Rough figures, taken from calculations and perturbed at random.

Here the solute-vacancy binding energy (positive = attractive) for vacancy-assisted diffusion of substitutional molybdenum on gold sites in Au (gold) (Fm-3m, fcc) is given by approximate r2SCAN meta-GGA as about 0.11 eV.
The entry for the nitrogen-bismuth pair (N_Si–Bi_Si) in elemental silicon-I records the approximate HSE06 hybrid DFT complex binding energy (neutral defects, isolated defects minus complex) as about 1.89 eV.
The approximate r2SCAN meta-GGA prediction for the 3D migration energy E_m (upper bound) of migration of the fluorine interstitial in InGaZnO₄ (indium gallium zinc oxide) (P2/m, ordered crystalline, singly negative) is 2.53 eV.
Applied to Ga on In's site next to N on O's site in bixbyite In2O3 (Ia-3), approximate HSE06 hybrid DFT gives the complex binding energy (neutral defects, isolated defects minus complex) as about 0.30 eV.
Q: What is the approximate r2SCAN meta-GGA 3D migration energy E_m (upper bound) for migration of the gold interstitial in SnO₂ (tin(IV) oxide) (P4₂/mnm, rutile, singly positive)? A: about 0.7 eV.
